Surrogate-model predictions

{"compound": "P41212 TeO2(110) on I41/a SrZnF4(112)", "method": "ML-r2SCAN+rVV10", "ideal work of separation [J m⁻²]": 0.6}